crystalline ReW/Al2O3 interface | ML-r²SCAN (remark: a learned potential made the glass) | unrelaxed work of separation 2.41 J/m²
MgCdGaAs5 [Pbcm], at 300 K | ML-r2SCAN+rVV10 | isotopically pure lattice thermal conductivity 2.69 W/(m K)
AsF6Ir [R-3], V_F | ML-DD-RSH-CAM (remark: further charges may be stable) | transition level above valence band (+1/0) 2.02 eV
TaSi2(0001) covered by V(110) | ML-r2SCAN+rVV10 (remark: this method failed a lab check) | work of separation 5.22 J/m²
O3SnSr [Pnma], Sb_Sn | ML-HSE06 (remark: further charges may be stable) | transition level above valence band (+1/0) 3.59 eV
HfO2(010) [Pbca] with a SiGe(110) overlayer | ML-r2SCAN+rVV10 with HSE06 band edges | valence offset (film less substrate) 4.68 eV
largely disordered LuPt on amorphous Al2O3 with 7 O/nm² between them | ML-r²SCAN (remark: a learned potential made the glass; this method failed a lab check) | effective work function 4.02 eV
amorphous tungsten hafnium lutetium oxide (Hf/(W+Hf+Lu) = 0.33, Lu/(W+Hf+Lu) = 0.29) | ML-r2SCAN+rVV10 (remark: a learned potential made the glass) | density 7.64 g/cm³
HfTe2/single-layer BiOBr | ML-r2SCAN+rVV10 with HSE06 band edges (remark: this method failed a lab check) | electron barrier 0.00 eV
Nb-terminated Nb2AlC(0001) covered by Pt(001) | ML-r2SCAN+rVV10 (remark: this method failed a lab check) | work of separation 6.30 J/m²
(1 1 0)-oriented N4Ta2Zn surface [I-42d] | ML-r²SCAN | surface energy 1.61 J/m²
CuNaSe3Te2Y3 [R3m] | ML-r2SCAN+rVV10 | shear modulus 25.7 GPa